Task: estimate the ML-r²SCAN+rVV10 result for amorphous Zr50P35Al15 oxide (remark: a learned potential made the glass).
Answer: Young's modulus 91 GPa

Task: estimate the ML-HSE06+SOC result for In0.125Ga0.875As/ZnS0.4375Se0.5625 on GaAs(001) (remark: this method failed a lab check).
Answer: valence-band edge of the first layer above that of the second layer 1.11 eV